# Surrogate-model predictions for real and hypothetical materials (not first-principles results)

We ran ML-r²SCAN on AgCr5Ga2 (P-4m2) and found that its vibrational free energy (600 K) is -147 meV/atom.
We ran ML-r²SCAN on RbSrVO4 (#19) and found that its vibrational free energy (600 K) is -86 meV/atom.
When Li2MgGe (P-43m) is calculated with ML-r²SCAN, the vibrational free energy (600 K) is -104 meV/atom.
When Sc2SiO (#166) is calculated with ML-r²SCAN, the vibrational free energy (600 K) is -80 meV/atom.
We ran ML-r2SCAN+U+rVV10 on Sn2WF8 (#2) and found that its vibrational free energy (600 K) is -131 meV/atom.
We ran ML-r2SCAN+rVV10 on CaCuSbTe3 (#11) and found that its vibrational free energy (600 K) is -235 meV/atom.
We ran ML-r²SCAN on YCo2B2 (I4/mmm) and found that its vibrational free energy (600 K) is -44 meV/atom.
We ran ML-r²SCAN on Ba2SrCa2VO4 (#1) and found that its vibrational free energy (600 K) is -132 meV/atom.
When Sr6SeS4 (#63) is calculated with ML-r2SCAN+rVV10, the vibrational free energy (600 K) is -178 meV/atom.
When Re2O4Br5 (#1) is calculated with ML-r2SCAN+rVV10, the vibrational free energy (600 K) is -156 meV/atom.
We ran ML-r²SCAN on SbAuF6 (#2) and found that its vibrational free energy (600 K) is -120 meV/atom.
We ran ML-r²SCAN on NaLiO (Pnma) and found that its vibrational free energy (600 K) is -47 meV/atom.
We ran ML-r2SCAN+rVV10 on SrIn2Se2S2 (#66) and found that its vibrational free energy (600 K) is -181 meV/atom.
When Ag5In2O6 (#162) is calculated with ML-r²SCAN, the vibrational free energy (600 K) is -125 meV/atom.
We ran ML-r²SCAN on V9Te8 (P1) and found that its vibrational free energy (600 K) is -164 meV/atom.
When Ba12Mg6Se19 (Cccm) is calculated with ML-r2SCAN+rVV10, the vibrational free energy (600 K) is -208 meV/atom.
We ran ML-r²SCAN on SrPdSb (#62) and found that its vibrational free energy (600 K) is -222 meV/atom.
We ran ML-r²SCAN on H8Pb2C16O5 (#76) and found that its vibrational free energy (600 K) is 101 meV/atom.
We ran ML-r²SCAN on Hf2MoO4(PO4)2 (#60) and found that its vibrational free energy (600 K) is -28 meV/atom.
When MnZn2BMo3N (#107) is calculated with ML-r²SCAN, the vibrational free energy (600 K) is -90 meV/atom.
When K3AgO (#221) is calculated with ML-r2SCAN+rVV10, the vibrational free energy (600 K) is -232 meV/atom.
We ran ML-r²SCAN on Mg2CdO3 (#43) and found that its vibrational free energy (600 K) is -46 meV/atom.
When Li4OBr2 (#139) is calculated with ML-r²SCAN, the vibrational free energy (600 K) is -104 meV/atom.
When Li2SeCl4 (#12) is calculated with ML-r2SCAN+U, the vibrational free energy (600 K) is -152 meV/atom.
When Sc4N2S3 (#58) is calculated with ML-r²SCAN, the vibrational free energy (600 K) is -67 meV/atom.
We ran ML-r²SCAN on Ra2Al2SiO7 (#4) and found that its vibrational free energy (600 K) is -43 meV/atom.
When Yb2O3 (Pccn) is calculated with ML-r²SCAN, the vibrational free energy (600 K) is -79 meV/atom.
We ran ML-r²SCAN on K4HfBr2O3 (P1) and found that its vibrational free energy (600 K) is -166 meV/atom.
We ran ML-r²SCAN on Ag2H6TeO6Cl2 (#14) and found that its vibrational free energy (600 K) is 22 meV/atom.
When Ga4SiS4 (#9) is calculated with ML-r2SCAN+rVV10, the vibrational free energy (600 K) is -126 meV/atom.
When PrAgW2O8 (C2/m) is calculated with ML-r²SCAN, the vibrational free energy (600 K) is -68 meV/atom.
When Mg21Zn14Fe2Ni3 (#225) is calculated with ML-r²SCAN, the vibrational free energy (600 K) is -149 meV/atom.